| Compound | Symmetry | Theory | Bulk modulus B [GPa] |
|---|---|---|---|
| silver ruthenium sulfide AgRu$_{2}$S | #12 | ML-r2SCAN meta-GGA | 140 |
| samarium iridium phosphide SmIr$_{4}$P$_{4}$ | #86 | ML-r2SCAN meta-GGA | 196 |
| HgBSe | #63 | ML-r²SCAN+rVV10 | 27 |
| Ce$_{2}$SiNi$_{4}$ | #136 | ML-r2SCAN meta-GGA | 115 |
| sodium iron palladium fluoride Na$_{2}$FePdF$_{7}$ | #74 | ML-r²SCAN+U | 56 |
| barium calcium gallium antimonide Ba$_{2}$CaGa$_{2}$Sb$_{4}$ | #12 | ML-r²SCAN+rVV10 | 37 |
| SrZnSiS4 | P31 | ML-r²SCAN+rVV10 | 46 |
| Br$_{5}$Mn$_{3}$I | #193 | ML-r2SCAN meta-GGA | 21 |
| C$_{8}$H$_{9}$NO$_{4}$Se | #2 | ML-r²SCAN+rVV10 | 12 |
| Ca$_{2}$WO$_{3}$F$_{4}$ | #9 | ML-r2SCAN meta-GGA | 73 |
| V5S8 | C2/m | ML-r²SCAN+rVV10 | 66 |
| YInGa2Si | Imm2 | ML-r2SCAN meta-GGA | 72 |
| intermetallic WCd$_{3}$ | #125 | ML-r2SCAN meta-GGA | 92 |
| intermetallic MgIr$_{3}$Rh$_{7}$ | #167 | ML-r2SCAN meta-GGA | 270 |
| Ni5GeSb | R-3m | ML-r2SCAN meta-GGA | 179 |
| calcium palladium zinc silicide Ca$_{3}$Pd$_{2}$Zn$_{2}$Si$_{4}$ | #71 | ML-r2SCAN meta-GGA | 81 |